According to ML-r2SCAN meta-GGA, NaSi in C2/c has an electron density of states mass of 0.84 m_e.
According to ML-r²SCAN+U, BaMn3(As2O7)2 in P-1 has an electron density of states mass of 0.42 m_e.
According to ML-r²SCAN+rVV10, H4SeSO4 in Pna21 has an electron density of states mass of 5.1 m_e.
At the ML-r²SCAN+U level, ZnKO(AsO$_{4}$) in Pnma shows an electron density of states mass of 1.08 m_e.
According to ML-r²SCAN+rVV10, Sr$_{2}$AlBiSe$_{5}$ in Cmc2$_{1}$ has an electron density of states mass of 0.83 m_e.
At the ML-r2SCAN meta-GGA level, Pb2CuPaSe5 in C2 shows an electron density of states mass of 13.7 m_e.
At the ML-r²SCAN+U level, BaMnSeO$_{6}$ in P312 shows an electron density of states mass of 3.7 m_e.
At the ML-r²SCAN+rVV10 level, Ba$_{2}$AlSbSe$_{5}$ in Cmc2$_{1}$ shows an electron density of states mass of 1.17 m_e.
At the ML-r²SCAN+rVV10 level, NbS$_{2}$Br$_{2}$ in C2/m shows an electron density of states mass of 3.1 m_e.
At the ML-r2SCAN meta-GGA level, YSAG (Y$_{3}$Sc$_{2}$Al$_{3}$O$_{12}$) shows an electron density of states mass of 0.94 m_e.
According to ML-r2SCAN meta-GGA, Li4CuTeO6 in No. 5 has an electron density of states mass of 14.9 m_e.
According to ML-r2SCAN meta-GGA, LiYAlSi$_{2}$As$_{5}$ in P2$_{1}$/c has an electron density of states mass of 0.81 m_e.